Estimates for ideal, clean interfaces

Compound & Method & Remark & Work of separation [J m-2] \\
\hline
P4/mmm CoPt(100) on P-421c Pd4S(100) & ML-predicted r2SCAN+rVV10 & - & 3.47 \\
Au(100) [Fm$\bar{3}$m]/ZnAl$_2$O$_4$(100) [Fd$\bar{3}$m] stack & ML-predicted r2SCAN+rVV10 & this method failed a lab check: work of separation & 1.04 \\
film of Os(0001) on lithium niobate-structured LiNbO$_3$(11$\bar{2}$0) & ML-predicted r2SCAN+rVV10 & this method failed a lab check: a work of adhesion's change between two substrates & 1.49 \\
Ca$_3$WO$_6$(001) [P2$_1$/c]/Ge(110) [Fd$\bar{3}$m] stack & ML-predicted r2SCAN+rVV10 & - & 0.89 \\